| Crystal | Space group | Case | Theory | Remark | Result |
|---|---|---|---|---|---|
| crystalline MgMo/HfSiO4, interfacial oxygen 2 nm⁻² | - | - | ML-r2SCAN | a learned potential made the glass | unrelaxed work of adhesion 2.06 J/m^2 |
| Tl (10-10) on a tetragonal BaTiO3 (100) substrate | - | - | ML-r²SCAN+rVV10 with HSE06 band edges | this method failed a lab check | Schottky barrier to the conduction band 0.08 eV |
| monolayer MoSi2N4 on Rh(110) | - | - | ML-r²SCAN+rVV10 | - | rigid work of separation 0.82 J/m^2 |
| YIr2 (100) on a Ca2Ta2O7 (100) substrate, lattice match 2 | - | - | ML-r²SCAN+rVV10 with HSE06 band edges | this method failed a lab check | Schottky barrier to the conduction band 0.94 eV |
| monoclinic Ba-Ir-Pt compound Ba4IrPt | C2/c, monoclinic | (11-1) slab | ML-r²SCAN+rVV10 | - | surface energy 0.43 J/m^2 |
| hexagonal lanthanum zinc aluminum sulfide (La3ZnAlS7) | P63, hexagonal | - | ML-HSEsol | - | formation energy per atom -1.98 eV atom⁻¹ |
| tetragonal lanthanum cobalt copper germanide (LaCoCuGe2) | I-4m2, tetragonal | (116) slab | ML-r2SCAN | - | surface energy 1.19 J/m^2 |
| SrGa2Ge2O8 | C2/c | - | ML-HSE06 | - | predicted VBM–CBM gap 5.15 eV |
| tetragonal K2Ge(PO4)2 | I41/amd, tetragonal | - | ML-r2SCAN | - | predicted VBM–CBM gap 4.69 eV |
| orthorhombic Gd-Mn-In-Ni compound GdMn7In3Ni | Pmmn, orthorhombic | - | ML-r2SCAN | - | shear modulus of elasticity 46.0 GPa |
| rhombohedral LaAl3(BO3)4 | R32, rhombohedral | - | ML-r2SCAN | - | static εr 11.0 |
| amorphous Si2As2Sb | - | - | ML-r²SCAN+rVV10 | a learned potential made the glass | material density 4.42 g/cm³ |
| monoclinic Ag2BeSiSe2S2 | C2, monoclinic | (100) slab | an ML model of the study of adsorption in HSE06 (starting from r²SCAN's structures) | - | energy of adsorption of CO from the Heyd–Scuseria–Ernzerhof (HSE06) functional -0.32 eV |
| CsAg2Br3 | Pnma | - | ML-r²SCAN+rVV10 | - | effective mass of holes 2.65 m0 |
| Ge/Si0.46875Ge0.5Sn0.03125, pseudomorphic on Ge(110) | - | - | ML-HSE06 + SOC | this method failed a lab check | ΔEv (Ge relative to Si0.46875Ge0.5Sn0.03125) 0.28 eV |
| Fm-3m TiN(100) on P-421m BaSe3(001), fit 2 | - | - | ML-r²SCAN+rVV10 with HSE06 band edges | this method failed a lab check | Schottky barrier to the conduction band 0.51 eV |
| BePd on ZnO(000-1) | - | - | ML-r2SCAN | - | interface energy per unit area -1.78 J/m^2 |
| amorphous germanium-arsenic-selenium (8 at.% Ge, 27 at.% As and 65 at.% Se) | - | - | ML-r²SCAN with HSE06's shift | a learned potential made the glass; this method failed a lab check | predicted band gap energy by the Tauc method 1.67 eV |
| tetragonal lead zirconium tin oxide (Pb2ZrSnO6) | I4mm, tetragonal | (110) slab | an ML model of the study of adsorption in HSE06 (starting from r²SCAN's structures) | - | E_ads(H) from HSE06 -0.36 eV |
| tetragonal La-Co-Ga compound La3CoGa2 | P4/mmm, tetragonal | (102) slab | ML-r2SCAN | - | work function Φ 2.94 eV |
| monolayer MoTe2 on Au(110) | - | - | ML-r²SCAN+rVV10 | - | rigid work of separation 0.91 J/m^2 |
| BiGa0.75Sc0.25O3/La0.5Y0.5Al0.25Sc0.75O3 on SrHfO3(001) | - | - | an ML model of a dielectric-dependent hybrid + SOC | this method failed a lab check | ΔEv (BiGa0.75Sc0.25O3 relative to La0.5Y0.5Al0.25Sc0.75O3) 0.82 eV |
| amorphous Al44Si38Se18 oxide | - | - | ML-r²SCAN+rVV10 | a learned potential made the glass | material density 2.89 g/cm³ |
| NaNb0.25Ta0.75O3/AgNbO3, pseudomorphic on GdScO3(001) | - | - | an ML model of a dielectric-dependent hybrid + SOC | this method failed a lab check | ΔEc (AgNbO3 relative to NaTa0.75Nb0.25O3) -0.69 eV |